Sr6Te5S [C2/m, No. 12]
functional: ML-r2SCAN and r2SCAN+rVV10
ionic dielectric constant: 5.6

Cs4ZnAs2 [P1, No. 1]
functional: ML-r2SCAN and r2SCAN+rVV10
ionic dielectric constant: 4.38